| compound | theory | remark | result |
|---|---|---|---|
| amorphous Ge31Te55Se14 | ML-hybrid DFT (HSE06) | a learned potential made the glass | estimated gap without tail states 1.36 eV |
| amorphous Si29.9Y4.1O66 | ML-hybrid DFT (HSE06) | a learned potential made the glass | estimated bandgap energy with band tails included 6.11 eV |
| amorphous As62Al38 oxide | ML-DFT (r2SCAN) | a learned potential made the glass | estimated bandgap energy with band tails included 3.54 eV |
| amorphous Si20.9Y12.8Ti1.8O64.5 | ML-DFT (r2SCAN) | a learned potential made the glass | estimated bandgap energy with band tails included 3.65 eV |
| amorphous SbTe (atomic ratio Sb:Te = 16:84) | ML-hybrid DFT (HSE06) | a learned potential made the glass | estimated gap without tail states 1.05 eV |
| amorphous Ge31.3Sr3.1O65.6 | ML-DFT (r2SCAN) | a learned potential made the glass | estimated bandgap energy with band tails included 3.49 eV |
| amorphous Si22.6Sr9.4Sc4.1Mg1.5O62.3 | ML-hybrid DFT (HSE06) | a learned potential made the glass | estimated bandgap energy with band tails included 5.60 eV |
| amorphous Si–La–O–N (24.4 at.% Si, 12.5 at.% La, 54.3 at.% O and 8.8 at.% N) | ML-hybrid DFT (HSE06) | a learned potential made the glass | estimated bandgap energy with band tails included 4.81 eV |